Estimates, from a fitted model

Columns: ML-estimated enthalpy of formation from the elements [eV/atom]; ML-estimated Debye temperature [K]; ML-estimated melting point [kelvin]
Os0.25Rh0.75Sb2: -0.33 299 1400
Ba15LaBiP12: -1.2 205 1600
LiH2SCl: -0.9 276 450
Rh2Si: -0.72 373 1900
PrOF: -4.2 385 2300
Au2INO4: -0.08 144 600
Co2ZrP: -0.9 463 1900
Zn3GaCl9: -1.4 183 560
CoPt0.9Cr0.1: -0.12 329 1700
Co0.8075Cu0.1425O: -1.2 466 1600
VW2: -0.04 369 2800
LiBrO4: -0.41 303 470
Fe(AsF6)2: -2.3 218 430
Cd2N6: 0.53 237 660
LiI0.5Br0.5: -1.6 213 750
Pr(BrO3)3: -0.69 254 690
SbTe2: -0.08 157 820
V2Pt: -0.38 376 2000
KPt3: -0.15 220 1500
K2MnCl4: -2.0 237 840
NdTiO4: -3.5 503 2000
La0.95Y0.05Au0.936Sb2: -0.8 218 1400
Ge2In2Te5: -0.27 169 790
Pt10Hf7: -1.1 241 2300
Ag0.91Sb0.09: -0.01 196 1000
HfGeSe4: -0.9 210 1300
NdAgBr3F: -2.1 171 840
InGe3: 0.03 257 640
NaCdPdBr3Cl2: -1.1 149 640
TeBr2: -0.32 125 490
I10LiYb3: -1.5 113 840
F4NaTm: -4.0 358 1200